* Lu<sub>2</sub>Zn<sub>2</sub>O<sub>5</sub> (I-42d): ML-r²SCAN electron effective mass 0.36 m_e
* Ca<sub>4</sub>Ho<sub>2</sub>Sn<sub>3</sub>S<sub>13</sub> (I4/m): ML-r²SCAN electron effective mass 0.55 m_e
* Mg<sub>5</sub>Fe<sub>3</sub>H<sub>20</sub> (I-4m2): ML-r²SCAN electron effective mass 1.73 m_e
* Ga<sub>21</sub>Cu<sub>9</sub>GeO<sub>39</sub> (P2<sub>1</sub>): ML-r2SCAN+U electron effective mass 0.50 m_e
* Cs<sub>2</sub>CaFeI<sub>6</sub> (P-3m1): ML-r2SCAN+U+rVV10 electron effective mass 10.1 m_e
* Pb<sub>2</sub>Sb<sub>2</sub>S<sub>5</sub> (Pnma): ML-r2SCAN+rVV10 electron effective mass 0.45 m_e
* MgW<sub>3</sub>O<sub>8</sub> (P2/m): ML-r2SCAN+U electron effective mass 1.20 m_e
* Fe<sub>2</sub>Te<sub>2</sub>Se (I4<sub>1</sub>md): ML-r2SCAN+rVV10 electron effective mass 2.20 m_e
* Ca<sub>2</sub>SnO<sub>3</sub>(OH)<sub>2</sub> (Pbca): ML-r²SCAN electron effective mass 0.47 m_e
* Ca<sub>2</sub>HfO<sub>4</sub> (P4<sub>2</sub>/ncm): ML-r²SCAN electron effective mass 0.68 m_e
* Y<sub>2</sub>GeCl<sub>2</sub> (R-3m): ML-r2SCAN+rVV10 electron effective mass 0.39 m_e
* SrTiF<sub>6</sub> (Cmme): ML-r²SCAN electron effective mass 13.1 m_e
* YAlSe3 (P21/m): ML-r2SCAN+rVV10 electron effective mass 0.66 m_e
* Ru(SCN)<sub>2</sub> (C2/m): ML-r2SCAN+rVV10 electron effective mass 1.38 m_e
* MnAs<sub>2</sub>O<sub>4</sub> (P2<sub>1</sub>/c): ML-r2SCAN+U electron effective mass 2.01 m_e
* LiCl2 (P-1): ML-r2SCAN+rVV10 electron effective mass 1.42 m_e
* Ga<sub>7</sub>AlSb<sub>4</sub>As<sub>4</sub> (Pm): ML-r2SCAN+rVV10 electron effective mass 0.073 m_e
* K<sub>2</sub>RbRe<sub>3</sub>O<sub>12</sub> (Pnma): ML-r²SCAN electron effective mass 11.5 m_e
* CeH₂CP₂O₆ (C2/m, no. 12): ML-r²SCAN electron effective mass 46 m_e
* Fe<sub>2</sub>PoBr<sub>8</sub> (C2/m): ML-r2SCAN+U+rVV10 electron effective mass 2.04 m_e
* KTlPb<sub>2</sub>Cl<sub>6</sub> (R3): ML-r2SCAN+rVV10 electron effective mass 1.32 m_e
* Rb<sub>3</sub>AcLaYTe<sub>6</sub> (C2/c): ML-r2SCAN+rVV10 electron effective mass 0.58 m_e
* Lu<sub>3</sub>Y<sub>5</sub>O<sub>12</sub> (P1): ML-r²SCAN electron effective mass 0.53 m_e
* In3SiTe3S (R3m): ML-r2SCAN+rVV10 electron effective mass 0.42 m_e
* ScVO<sub>3</sub> (R-3): ML-r2SCAN+U electron effective mass 8.1 m_e
* C<sub>7</sub>H<sub>7</sub>BrF<sub>2</sub>O (P1): ML-r2SCAN+rVV10 electron effective mass 4.6 m_e
* ordered MgSe<sub>0.2</sub>S<sub>0.8</sub> (C2/m): ML-HSE06 with spin-orbit coupling where it matters, over all directions electron effective mass 0.37 m_e
* PbMn(SO4)2 (P43212): ML-r2SCAN+U electron effective mass 3.4 m_e
* Ag<sub>2</sub>NiBiF<sub>7</sub> (Imma): ML-r2SCAN+U electron effective mass 0.96 m_e
* MgGaYF<sub>6</sub> (P312): ML-r²SCAN electron effective mass 0.94 m_e
* Li<sub>3</sub>USi<sub>4</sub>Ni<sub>3</sub>O<sub>15</sub> (P6<sub>3</sub>/mmc): ML-r2SCAN+U electron effective mass 17.0 m_e
* SrGaTaO<sub>5</sub> (C2/c): ML-r²SCAN electron effective mass 0.86 m_e